Surrogate-model predictions

PdSb2(110)/YNiSb(110) stack by ML-predicted r2SCAN+rVV10 (remark: this method failed a lab check: work of separation) -> work of separation per unit area 2.03 J/m²
NbRu(101)/Re(10-11) stack by ML-predicted r2SCAN+rVV10 -> work of separation per unit area 5.93 J/m²